Ca₀.₅Pb₀.₅Zr₀.₂₅Hf₀.₇₅O₃/KTaO₃ heterostructure (substrate: SrZr₀.₅Ti₀.₅O₃(001))
functional: an ML model of a dielectric-dependent hybrid+SOC
remark: this method failed a lab check
conduction band offset of KTaO₃ with respect to Ca₀.₅Pb₀.₅Zr₀.₂₅Hf₀.₇₅O₃: -1.72 eV

film of Hf₃In on Al₂O₃
functional: ML-r2SCAN meta-GGA
remark: a learned potential made the glass; this method failed a lab check
effective work function: 3.74 eV